A fitted model's guesses for real and hypothetical materials (not simulated directly):

monoclinic Cd2 Na2 O3 (space group P2₁/c, no. 14), (111̄) facet by ML-r2SCAN meta-GGA => surface energy per unit area 0.65 J m⁻²
tetragonal Pd1 Sb2 V5 (space group I4/mcm, no. 140), (310) facet by ML-r2SCAN meta-GGA => surface energy per unit area 1.52 J m⁻²
tetragonal Gd1 Ir2 P2 (space group I4/mmm, no. 139), (116) facet by ML-r2SCAN meta-GGA => surface energy per unit area 1.01 J m⁻²
monoclinic O5 Sb1 V1 (space group C2/c, no. 15), (111̄) facet by ML-r²SCAN+rVV10 => surface energy per unit area 0.98 J m⁻²
cubic Br3 C1 (space group P2₁3, no. 198), (201) facet by ML-r²SCAN+rVV10 => surface energy per unit area 0.13 J m⁻²
orthorhombic N10 Y9 (space group Cmmm, no. 65), (001) facet by ML-r2SCAN meta-GGA => surface energy per unit area 0.97 J m⁻²
tetragonal Fe8 Ga2 Hf2 Sc3 (space group I4̄, no. 82), (310) facet by ML-r2SCAN meta-GGA => surface energy per unit area 2.06 J m⁻²
orthorhombic Ce1 O6 Sn2 (space group Pca2₁, no. 29), (120) facet by ML-r2SCAN meta-GGA => surface energy per unit area 1.27 J m⁻²
monoclinic K2 S6 Sc2 Te1 (space group C2/m, no. 12), (101̄) facet by ML-r²SCAN+rVV10 => surface energy per unit area 0.41 J m⁻²
trigonal As2 K1 Rb1 Sn2 (space group P3m1, no. 156), (112̄0) facet by ML-r²SCAN+rVV10 => surface energy per unit area 0.58 J m⁻²
rhombohedral Ca1 Te2 Y1 (space group R3̄m, no. 166), (0001) facet by ML-r²SCAN+rVV10 => surface energy per unit area 0.91 J m⁻²
Ba4Cr2TiSbO11 (space group I41md), (100) surface by ML-r2SCAN meta-GGA => surface energy per unit area 1.07 J m⁻²